Approximate values: calculated results with some random noise added.

Question: For Zn substituting for Ge or Si at the interface between Si0.5Ge0.5 and the Ge(001) substrate (1.55×10¹⁴ atoms/cm²) (remark: the alloy is an ordered stand-in), what is the solute partitioning energy from germanium into Si0.5Ge0.5 in approximate r2SCAN meta-GGA? Answer: 0.50 eV.
Based on approximate r2SCAN meta-GGA, the partitioning energy (bulk Ge minus bulk Si) for interstitial Na at the Ge/Si(001) interface (1.69×10¹⁴ atoms/cm²) is estimated at about -0.23 eV.
The impurity energy difference (AlN bulk minus GaN bulk) obtained with approximate r2SCAN meta-GGA for interstitial Cl at the AlN/GaN(0001) interface (2.85×10¹⁴ atoms/cm²) is 0.29 eV.
What does approximate r2SCAN meta-GGA give for the impurity energy difference (AlAs bulk minus GaAs bulk) of Sc in place of Al or Ga at the interface of AlAs on GaAs(001) (1.56×10¹⁴ per cm²)? -0.24 eV.
With exchange and correlation described by approximate r2SCAN meta-GGA, the impurity energy difference (AlN bulk minus GaN bulk) for Al- or Ga-site Cd at the AlN-on-GaN(0001) interface (2.85×10¹⁴ atoms/cm²) is about 0.02 eV.
